Estimates for ideal, clean interfaces

| Crystal | Method | Remark | Work of separation [J/m²] |
|---|---|---|---|
| Pm-3m TbMg(100) on P3121 BaZnO2(01-12) | ML-predicted r²SCAN+rVV10 | this method failed a lab check: work of separation | 2.2 |
| rhombohedral RbYS2 (0001)/trigonal CaMg2Sb2 (0001) interface | ML-predicted r²SCAN+rVV10 | - | 0.2 |